Properties predicted by machine learning for possibly hypothetical materials (not simulated directly).

Calculations on amorphous Ge₃₆La₁₈S₄₆ with ML-r²SCAN with HSE06's shift (remark: a learned potential made the glass; this method failed a lab check) yield a predicted Tauc band gap of 1.57 eV.